GaSb(001)/ScPd interface by ML-r²SCAN with HSE06 band edges (remark: this method failed a lab check) → electron barrier 0.18 eV
Ge(001)/ErAu2 interface by ML-r²SCAN with HSE06 band edges (remark: this method failed a lab check; 4f levels left out) → electron barrier 0.30 eV
Ge(110)/VN interface by ML-r²SCAN with HSE06 band edges (remark: this method failed a lab check) → electron barrier 0.72 eV
SiGe(001)/Ru interface by ML-r²SCAN with HSE06 band edges (remark: this method failed a lab check) → electron barrier 0.71 eV
PdH on ZnO(10-10) by ML-r²SCAN with HSE06 band edges (remark: this method failed a lab check) → electron barrier 0.16 eV
4H-SiC(0001)/PdSn3 interface by ML-r²SCAN with HSE06 band edges (remark: this method failed a lab check) → electron barrier 1.45 eV
SiGe(001)/Fe interface by ML-r²SCAN with HSE06 band edges (remark: this method failed a lab check) → electron barrier 0.68 eV
3C-SiC(001)/ScZn12 interface by ML-r²SCAN with HSE06 band edges (remark: this method failed a lab check) → electron barrier 0.42 eV
diamond(110)/Pd3P interface by ML-r²SCAN with HSE06 band edges (remark: this method failed a lab check) → electron barrier 4.11 eV
Zr2Ag on c-BN(110) by ML-r²SCAN with HSE06 band edges (remark: this method failed a lab check) → electron barrier 3.16 eV
NbS on BeTe(110) by ML-r²SCAN with HSE06 band edges (remark: this method failed a lab check) → electron barrier 1.96 eV
Mg2Y on Si(001) by ML-r²SCAN with HSE06 band edges (remark: this method failed a lab check) → electron barrier 0.12 eV
CdZnTe2(001)/Mo3Ge interface by ML-r²SCAN with HSE06 band edges (remark: this method failed a lab check) → electron barrier 0.83 eV
AlN(000-1)/NbCr2 interface by ML-r²SCAN with HSE06 band edges (remark: this method failed a lab check) → electron barrier 1.94 eV
Sc on β-Ga2O3(-201) by ML-r²SCAN with HSE06 band edges (remark: this method failed a lab check) → electron barrier -0.17 eV
Si(110)/LaRh2 interface by ML-r²SCAN with HSE06 band edges (remark: this method failed a lab check) → electron barrier 0.58 eV